Within ML-HSE, orthorhombic K₂[Gd(OH)₃](C₂O₄) in Pnma, orthorhombic is found to have a predicted band gap of 6.22 eV. Within ML-HSE, BaCu8In7O15F in Cm is found to have a predicted band gap of 1.75 eV. Within ML-HSE, rhombohedral Cs₂F₁₂In₃Rb in R-3m, rhombohedral is found to have a predicted band gap of 6.62 eV. Within ML-HSE, orthorhombic Ag₂BS₄Sb in Pmn2₁, orthorhombic is found to have a predicted band gap of 1.89 eV. triclinic Ba₂BiGa₅O₁₂Sr₂Te in P-1, triclinic was studied in ML-HSE, where its predicted band gap equals 3.15 eV. rhombohedral Ca₄S₃Te in R3m, rhombohedral was studied in ML-DD-r²SCANH with spin-orbit coupling, where its predicted band gap equals 3.77 eV. rhombohedral Ca₃N₈Nb₃Sr in R-3m, rhombohedral was studied in ML-HSE, where its predicted band gap equals 0.00 eV. Within ML-HSE, rhombohedral AlAs₅In₄ in R3m, rhombohedral is found to have a predicted band gap of 0.72 eV. Within ML-GW (G0W0 from r²SCAN), cubic InO₆Sb₃ in Ia-3, cubic is found to have a predicted band gap of 3.63 eV. monoclinic H₂N₃Na in P2₁/c, monoclinic was studied in ML-HSE, where its predicted band gap equals 5.57 eV. Within ML-HSE, orthorhombic AlCrMg₂O₅ in Pbam, orthorhombic is found to have a predicted band gap of 4.92 eV. rhombohedral Cl₃In in R3m, rhombohedral was studied in ML-HSE, where its predicted band gap equals 4.66 eV. Within ML-DD-r²SCANH with spin-orbit coupling, tetragonal InO₈P₂Sc in I-4m2, tetragonal is found to have a predicted band gap of 7.67 eV. Within ML-DD-r²SCANH, monoclinic I₆In₃K₂Na in C2/m, monoclinic is found to have a predicted band gap of 3.52 eV. hexagonal CrPdS₂ in P6₃/mmc, hexagonal was studied in ML-HSE, where its predicted band gap equals 0.00 eV. rhombohedral BrCl₄Li₅ in R-3m, rhombohedral was studied in ML-HSE, where its predicted band gap equals 6.59 eV.